Surrogate-model predictions

surrogate r2SCAN+rVV10 predicts that the ZrAl3 (001)/Cu3Al (021) interface has a work of separation of 2.91 J/m². surrogate r2SCAN+rVV10 gives the β-Co (100)/YPd3 (111) interface a work of separation of 3.01 J/m².